Estimated by a model fitted to DFT

monoclinic HfO2, nearest-neighbor pair of Sc in place of one Hf atom and substitutional Cu on the Hf sublattice by ML-predicted HSE06 -> binding energy with the Fermi level at mid-gap -0.18 eV